Output of a DFT surrogate for known or invented materials (not simulated directly)

According to ML-DFT (r2SCAN), Be9Li6MgO13 (space group P-1, no. 2) has an equivalent Debye temperature for the first phonon frequency moment of 1042 K.

At the ML-DFT (r2SCAN) level, F6GaK2Li (space group R-3m, no. 166) shows an equivalent Debye temperature for the first phonon frequency moment of 489 K.

At the ML-r2SCAN+U level, CoCrF48In7Li21 (space group P-1, no. 2) shows an equivalent Debye temperature for the first phonon frequency moment of 580 K.

According to ML-DFT (r2SCAN), C9H10ClNO5S (space group P-1, no. 2) has an equivalent Debye temperature for the first phonon frequency moment of 2022 K.

At the ML-DFT (r2SCAN) level, Fe2ScSi2Sm (space group P4/nmm, no. 129) shows an equivalent Debye temperature for the first phonon frequency moment of 394 K.

At the ML-DFT (r2SCAN) level, potassium plumbate (space group Cmc21, no. 36) shows an equivalent Debye temperature for the first phonon frequency moment of 449 K.

According to ML-r2SCAN+rVV10, AlKSe2 (space group P-4m2, no. 115) has an equivalent Debye temperature for the first phonon frequency moment of 328 K.

According to ML-DFT (r2SCAN), Ni9Sr (space group P-6, no. 174) has an equivalent Debye temperature for the first phonon frequency moment of 353 K.

At the ML-DFT (r2SCAN) level, GeRu2Sc2Si (space group Pnma, no. 62) shows an equivalent Debye temperature for the first phonon frequency moment of 401 K.

At the ML-DFT (r2SCAN) level, Cr2HfMnS6 (space group R3, no. 146) shows an equivalent Debye temperature for the first phonon frequency moment of 429 K.

According to ML-DFT (r2SCAN), CsNa3Ge4O6 (space group I213) has an equivalent Debye temperature for the first phonon frequency moment of 509 K.

At the ML-r2SCAN+rVV10 level, SrGe9As16 (space group P41212) shows an equivalent Debye temperature for the first phonon frequency moment of 322 K.

According to ML-DFT (r2SCAN), Cs3KO6Te2 (space group Pmm2, no. 25) has an equivalent Debye temperature for the first phonon frequency moment of 436 K.

According to ML-DFT (r2SCAN), Er3O12Sb5 (space group I-43m, no. 217) has an equivalent Debye temperature for the first phonon frequency moment of 592 K.

According to ML-DFT (r2SCAN), TiIn3 (space group Pmmm) has an equivalent Debye temperature for the first phonon frequency moment of 245 K.

According to ML-DFT (r2SCAN), IrSbSe (space group P213, no. 198) has an equivalent Debye temperature for the first phonon frequency moment of 330 K.

According to ML-DFT (r2SCAN), AlBiS3 (space group P21/c, no. 14) has an equivalent Debye temperature for the first phonon frequency moment of 420 K.

According to ML-DFT (r2SCAN), FO2Sb (space group Cc, no. 9) has an equivalent Debye temperature for the first phonon frequency moment of 708 K.

According to ML-DFT (r2SCAN), KAuGa2O4 (space group P-6m2) has an equivalent Debye temperature for the first phonon frequency moment of 615 K.

According to ML-r2SCAN+U, BaCuEuF7 (space group Cmc21, no. 36) has an equivalent Debye temperature for the first phonon frequency moment of 439 K.

According to ML-DFT (r2SCAN), MgBe2Te3 (space group P-1) has an equivalent Debye temperature for the first phonon frequency moment of 438 K.

At the ML-DFT (r2SCAN) level, Mg2Cu4Sn2SeS7 (space group I-42m) shows an equivalent Debye temperature for the first phonon frequency moment of 377 K.

According to ML-r2SCAN+rVV10, STe2Tl2 (space group P21/m, no. 11) has an equivalent Debye temperature for the first phonon frequency moment of 177 K.

According to ML-r2SCAN+rVV10, NSbSr3 (space group P63/mmc, no. 194) has an equivalent Debye temperature for the first phonon frequency moment of 317 K.